ML-r²SCAN+rVV10 with HSE06 band edges gives a rhombohedral KErS2(10-11)/orthorhombic ScAlN2(010) [wurtzite (10-10)] heterostructure, fit 3 (remark: 4f levels left out) a hole barrier from KErS2 into ScAlN2 of -0.8 eV.

ML-DFT (r2SCAN) predicts that Ca3In7 intermetallic [C2/m, monoclinic] has an estimated energy band gap of 0.0 eV.

ML-r²SCAN+rVV10 predicts that single-layer ZrSe2 on a Tl(0001) electrode has a work of separation without relaxation of 0.6 J/m^2.

ML-DFT (r2SCAN) gives Ba6Sr7Mg6As18P6O10 [C2/c] (at 300 K) a phonon thermal conductivity of the isotopically pure crystal of 1.6 W/m·K.

ML-r²SCAN+rVV10 with HSE06 band edges gives P4/nmm SmSF(001) on I41/amd TbPO4(110) (remark: 4f levels left out) a hole barrier from SmSF into TbPO4 of 2.2 eV.

ML-DFT (r2SCAN) gives the hafnium zinc arsenide HfZn4As4 [P-3m1, trigonal] an orientation-averaged linear expansion coefficient α(300 K) of 14 ppm/°C.

ML-r²SCAN+rVV10 with HSE06 band edges gives single-layer MoS2 on a NiSi2(111) electrode (remark: this method failed a lab check) an electron Schottky barrier of 0.5 eV.

ML-DFT (r2SCAN) predicts that the (0001) surface plane of calcium silver arsenide CaAg4As2 [R-3m, rhombohedral] has an electron work function of 3.8 eV.

ML-r²SCAN+rVV10 predicts that H12 O1 S1 Si15 Y4 [P-1, triclinic] has an electron band mass of 0.7 m₀.

ML-r²SCAN+rVV10 predicts that Rh2Na intermetallic [P1, triclinic] has a heat of formation of 0.1 eV per atom.

an ML model of the study of adsorption in HSE06+D4 (starting from r²SCAN's structures) gives the (100) surface plane of cobalt indium arsenide CoIn2As [P4mm, tetragonal] a HSE06+D4 adsorption energy of hydrogen of -0.2 eV.

ML-r²SCAN with HSE06 band edges gives an Ag-on-Tl antisite in thallium silver telluride TlAgTe3 [C2/c, monoclinic] (at the chemical potential limit most favorable to the defect) (remark: further charges may be stable) an E_form (E_F at midgap) of 0.3 eV.

ML-DFT (r2SCAN) predicts that Ag1 Ge2 In1 O6(110) surface [C2/c, monoclinic] (from the bulk band edges) has an E_vac − E_VBM of 6.8 eV.

ML-DFT (r2SCAN) gives Al2 B1 Cu1 La1 [Imm2, orthorhombic] a plasma energy ħω_p of 4.1 eV.

ML-r²SCAN with HSE06 band edges predicts that a Dy substitutional on Mg in strontium magnesium arsenide SrMg5As4 [P-3m1, trigonal] (remark: further charges may be stable; 4f levels left out) has a (0/+) thermodynamic transition level above the valence band edge of 1.5 eV.

ML-r²SCAN+rVV10 with HSE06 band edges gives a cubic NaCl(110)/chalcopyrite CuBS2(101) heterostructure a hole barrier from NaCl into CuBS2 of -3.1 eV.

ML-r²SCAN+U+rVV10 gives B3 Cr2 Ga1 O12 [P-1, triclinic] a heat of formation of -2.0 eV per atom.

ML-r²SCANh gives Ba2 Ca1 O6 [C2/c, monoclinic] a static ε_r of 14.

ML-DFT (r2SCAN) predicts that glassy Hf16.2Si10.4Nb5.8O67.6 (remark: a learned potential made the glass) has a static dielectric constant of 12.

ML-DFT (r2SCAN) predicts that the silver zinc titanium telluride Ag2ZnTiTe4 [P212121, orthorhombic] has a static ε_r of 13.

ML-r²SCAN+rVV10 gives Ba3 Br1 Ga1 S4 [P-1, triclinic] a shear modulus of elasticity of 19 GPa.

ML-r²SCAN+D3 gives glassy gallium-germanium-silicon-selenium (9 at.% Ga, 7 at.% Ge, 5 at.% Si and 79 at.% Se) (remark: a learned potential made the glass) an estimated gap without tail states of 1.6 eV.

ML-hybrid DFT (HSE06) gives CaFe10O16 [C2221] a high-frequency relative permittivity of 5.3.

ML-r²SCAN+rVV10 predicts that a film of Ru(0001) on V-terminated A15-type V3Si(111) (remark: this method failed a lab check) has a reversible work per unit area to separate the interface into two free surfaces of 4.9 J/m^2.